Estimated by a model fitted to DFT

## P63/mcm Zr5Ge3(0001) on Pm-3m MgAu(111)
estimated r²SCAN+rVV10 results
work per unit area to separate the interface into two free surfaces: 3 J/m²

## P-421m BaTe3(100) on Pnma BaCl2(001)
estimated r²SCAN+rVV10 results
work per unit area to separate the interface into two free surfaces: 0.3 J/m²

## Pm-3m TbZn(100) on F-43m GaAs(100)
estimated r²SCAN+rVV10 results
remark: this method failed a lab check: work of separation
work per unit area to separate the interface into two free surfaces: 3 J/m²

## P63/mmc Ti(0001) on R-3m MgAl2Se4(0001)
estimated r²SCAN+rVV10 results
remark: this method failed a lab check: work of separation
work per unit area to separate the interface into two free surfaces: 0.9 J/m²

## Cu2CdGeTe4(001)/rhombohedral Ga2O3(0001)
estimated r²SCAN+rVV10 results
work per unit area to separate the interface into two free surfaces: 0.6 J/m²

## Cd(0001) on TiO2(100) (rutile structure)
estimated r²SCAN+rVV10 results
remark: this method failed a lab check: a work of adhesion's change between two substrates
reversible work per unit area to separate the interface into two free surfaces: 0.5 J/m²

## Ti3SiC2(0001)/NiAs(10-11)
estimated r²SCAN+rVV10 results
work per unit area to separate the interface into two free surfaces: 4.5 J/m²

## P-3m1 PtSe2(0001) on P-3m1 MgCl2(0001)
estimated r²SCAN+rVV10 results
remark: this method failed a lab check: work of separation
work per unit area to separate the interface into two free surfaces: 0.3 J/m²

## WN(10-10)/Tm(10-11)
estimated r²SCAN+rVV10 results
work per unit area to separate the interface into two free surfaces: 3.8 J/m²

## BaZrO3(100)/MnF2(110)
estimated r²SCAN+rVV10 results
work per unit area to separate the interface into two free surfaces: 1 J/m²

## Ta(110)/CuFeO2(01-12)
estimated r²SCAN+rVV10 results
remark: this method failed a lab check: work of separation
work per unit area to separate the interface into two free surfaces: 3 J/m²

## Ce(001) on TiAl-ended Ti3AlN(111) (antiperovskite structure)
estimated r²SCAN+rVV10 results
remark: this method has passed no lab check, and failed one on pairs that react
reversible work per unit area to separate the interface into two free surfaces: 2.8 J/m²

## Zr3AlN(021)/YB12(111)
estimated r²SCAN+rVV10 results
work per unit area to separate the interface into two free surfaces: 5.8 J/m²

## FeNi(001)/Mg2Si(110)
estimated r²SCAN+rVV10 results
remark: this method failed a lab check: work of separation
work per unit area to separate the interface into two free surfaces: 2.7 J/m²

## Cmc21 MoP2(111) on P-31c Ti6O(0001)
estimated r²SCAN+rVV10 results
work per unit area to separate the interface into two free surfaces: 4.4 J/m²

## Fm-3m Cu(111) on Pnna BiTaO4(110)
estimated r²SCAN+rVV10 results
remark: this method failed a lab check: work of separation
work per unit area to separate the interface into two free surfaces: 1.2 J/m²

## Sr(001)/Mo-terminated SrMoO3(001) (cubic perovskite type)
estimated r²SCAN+rVV10 results
remark: this method has passed no lab check, and failed one on pairs that react
reversible work per unit area to separate the interface into two free surfaces: 1.6 J/m²

## ThP(100)/Mg(0001)
estimated r²SCAN+rVV10 results
work per unit area to separate the interface into two free surfaces: 1.1 J/m²

## CuAu3(111)/Al(100)
estimated r²SCAN+rVV10 results
work per unit area to separate the interface into two free surfaces: 2.7 J/m²

## R-3m RbLaO2(10-14) on P-62m CaP(10-10)
estimated r²SCAN+rVV10 results
work per unit area to separate the interface into two free surfaces: 1 J/m²

## ScB2(11-20)/NaErS2(10-14)
estimated r²SCAN+rVV10 results
remark: this method failed a lab check: work of separation
work per unit area to separate the interface into two free surfaces: 1.2 J/m²

## P63/mmc Sm(0001) on Pnma LaAsTe(101)
estimated r²SCAN+rVV10 results
remark: this method failed a lab check: work of separation
work per unit area to separate the interface into two free surfaces: 1.5 J/m²

## YPt3(100)/CaAg(111)
estimated r²SCAN+rVV10 results
work per unit area to separate the interface into two free surfaces: 3.3 J/m²

## LaMg3(100)/TiGa3(001)
estimated r²SCAN+rVV10 results
work per unit area to separate the interface into two free surfaces: 2.2 J/m²